monoclinic HfO2 (10-1) covered by trigonal SrMg2Sb2 (0001) / ML-r2SCAN+rVV10 / minimum distance across the interface d_min: 1.93 Å
Fm-3m DyH2(111) on C2221 Y3TaO7(110) / ML-r2SCAN+rVV10 / minimum distance across the interface d_min: 2.09 Å